Learned estimates of DFT results for possibly hypothetical materials:

Q: What does ML-r2SCAN+U give for rhombohedral BaCo₃V₂O₈(OH)₂ (space group R-3m, no. 166)?
A: The 33 component of the elastic stiffness tensor in Voigt notation is 152 GPa.

Task: estimate the ML-r2SCAN+U result for triclinic Co₆O₁₁ (space group P-1, no. 2).
Answer: 33 component of the elastic stiffness tensor in Voigt notation 155 GPa

Q: What does ML-DFT (r2SCAN) give for tetragonal Hf₂CuZn₂ (space group P4/mbm, no. 127)?
A: The 33 component of the elastic stiffness tensor in Voigt notation is 163 GPa.

Q: What does ML-DFT (r2SCAN) give for trigonal Sr₅Ta₄O₁₅ (space group P-3m1, no. 164)?
A: The 33 component of the elastic stiffness tensor in Voigt notation is 237 GPa.